Task: estimate the ML-r²SCAN+rVV10 result for GaGeSbTe glass (atomic ratio Ga:Ge:Sb:Te = 6:12:9:73) (remark: a learned potential made the glass).
Answer: formation energy per atom (E_form) 0.0 eV atom⁻¹

Q: What does ML-r²SCAN+rVV10 give for amorphous C43Si57 at 2.043 g/cm³ (remark: a learned potential made the glass)?
A: The formation energy per atom (E_form) is 0.4 eV atom⁻¹.

Task: estimate the ML-r²SCAN+rVV10 result for SiN:H glass (56 at.% Si, 22 at.% N and 22 at.% H, 2.543 g/cm3) (remark: a learned potential made the glass).
Answer: formation energy per atom (E_form) -0.2 eV atom⁻¹

Task: estimate the ML-r²SCAN+rVV10 result for SbTe glass (atomic ratio Sb:Te = 6:94) (remark: a learned potential made the glass).
Answer: formation energy per atom (E_form) 0.1 eV atom⁻¹

Task: estimate the ML-r²SCAN+rVV10 result for WGeSe glass (atomic ratio W:Ge:Se = 8:27:65) (remark: a learned potential made the glass).
Answer: formation energy per atom (E_form) -0.2 eV atom⁻¹

Q: What does ML-r²SCAN+rVV10 give for amorphous Hf60Nb40 oxide (remark: a learned potential made the glass)?
A: The formation energy per atom (E_form) is -3.4 eV atom⁻¹.

Q: What does ML-r²SCAN+rVV10 give for amorphous Si18Ag14Te20Se48 (remark: a learned potential made the glass)?
A: The formation energy per atom (E_form) is -0.2 eV atom⁻¹.

Q: What does ML-r²SCAN+rVV10 give for NiFeSiH glass (atomic ratio Ni:Fe:Si:H = 56:7:13:24, 2.161 g/cm3) (remark: a learned potential made the glass)?
A: The formation energy per atom (E_form) is 0.0 eV atom⁻¹.